Predictions of a model fitted to DFT for real and hypothetical materials (not first-principles results).

ML-DFT-r2SCAN predicts that a neutral manganese-site vacancy (V_Mn) in Mn2CoRhO4 [I-42d] (Mn-rich) has an unrelaxed formation energy E_f of 3.68 eV.

ML-DFT-r2SCAN predicts that a neutral iridium-site vacancy (V_Ir) in Sr2Ir3O9 [I23] (Ir-rich) has an unrelaxed formation energy E_f of 6.9 eV.

ML-DFT-r2SCAN gives a neutral tin-site vacancy (V_Sn) in SnSb3 [R-3m] (Sn-rich) an unrelaxed formation energy E_f of 1.18 eV.

ML-DFT-r2SCAN gives a neutral oxygen-site vacancy (V_O) in C13H14O3 [P-1] (O-rich) an unrelaxed formation energy E_f of 4.87 eV.